Estimated by a model fitted to DFT

- tetragonal WSi2(101)/orthorhombic ThSe2(001) interface: estimated r²SCAN+rVV10 (remark: this method failed a lab check: work of separation) interfacial work of separation 1.33 J m⁻²
- A15 W(111)/bcc Cr(111) interface: estimated r²SCAN+rVV10 interfacial work of separation 5.51 J m⁻²